Machine-learning estimates, not calculations

CuAu-type InGaAs2, Sn on In's site next to Ti on In's site, an ordered alloy
functional: estimated HSE06
binding energy for Sn_In(+1) + Ti_In(+1) → Sn_In–Ti_In(+2): -0.27 eV

2H-MoS2 (P63/mmc), Mg replacing a Mo atom beside Ge on the Mo site
functional: surrogate HSE06
complex binding energy, Ge_Mo(0) + Mg_Mo(0) → Ge_Mo–Mg_Mo(0): 0.56 eV

bixbyite In2O3, one Hf atom in place of a host In atom in the first coordination shell of substitutional Se on the O site
functional: surrogate HSE06
binding energy in the neutral charge state: -0.17 eV

Hf0.5Zr0.5O2 in hafnia's polar orthorhombic form, with Hf and Zr in alternate (001) planes, Ag_Hf substitution paired with beryllium on the zirconium site
functional: ML-estimated HSE06
binding energy (positive if they attract) (Ag_Hf(-1) + Be_Zr(+1) → Ag_Hf–Be_Zr(0)): 1.58 eV

zinc-blende ZnSe, carbon interstitial beside gallium substituting for zinc
functional: ML-estimated HSE06
binding energy (positive if they attract) (Ga_Zn(+1) + C_i(+2) → Ga_Zn–C_i(+3)): -0.67 eV

zinc-blende GaSb (F-43m), nearest-neighbour configuration of the B_Ga substitutional defect and substitutional Ga on the Sb site
functional: ML-estimated HSE06
binding energy (positive if they attract) (between neutral defects): 0.16 eV

diamond (C), boron at a carbon site paired with an extra, interstitial chlorine atom
functional: surrogate HSE06
binding energy of the complex formed via B_C(-1) + Cl_i(+1) + h⁺ → B_C–Cl_i(+1): 2.04 eV

monoclinic ZrO2, fluorine replacing an oxygen atom paired with a cobalt atom at an interstitial site
functional: ML-predicted HSE06
fixed-charge binding energy (q = -1): 0.42 eV

hexagonal La2O3 (P-3m1), Sc_La substitution beside I replacing an O atom
functional: ML-predicted HSE06
neutral complex dissociation energy: 1 eV

β-Ga2O3 (C2/m), F substituting for O paired with a Ni atom at an interstitial site
functional: ML-predicted HSE06
charge-neutral pair binding energy: 0.21 eV

wurtzite AlN (P63mc), Ca on Al's site next to Mo on Al's site
functional: ML-predicted HSE06
association energy for Ca_Al(-1) + Mo_Al(0) → Ca_Al–Mo_Al(-1): 0.2 eV

4H-SiC (P63mc), nearest-neighbour pair of Nb at a site normally held by Si and a single F interstitial
functional: ML-HSE06
binding energy associated with Nb_Si(+1) + F_i(+1) → Nb_Si–F_i(+2): 0.62 eV

diamond cubic Si (Fd-3m), nearest-neighbor pair of Sn on the Si site and Pd substituting for Si
functional: estimated HSE06
complex binding energy with E_F at the conduction band's bottom: 0.13 eV

CaF2 (Fm-3m), nearest-neighbor pair of substitutional B on the Ca sublattice and Al substituting for Ca
functional: surrogate HSE06
binding energy (Fermi level at the conduction band's bottom): 1.19 eV

h-BN (P63/mmc), nearest-neighbour configuration of the Sc-on-B substitution and Be occupying one B site
functional: surrogate HSE06
binding energy (positive if they attract) (Be_B(0) + Sc_B(0) → Be_B–Sc_B(0)): 1.09 eV

α-Al2O3, S on O's site next to interstitial O
functional: ML-estimated HSE06
complex binding energy, S_O(0) + O_i(0) → S_O–O_i(0): 0.92 eV